Estimated by a model fitted to DFT

At the ML-r2SCAN+rVV10 level, the CrSi2-type TaGe<sub>2</sub>(0001)/hexagonal Cr<sub>2</sub>AlC(0001) interface shows a work of separation of 5.2 J/m².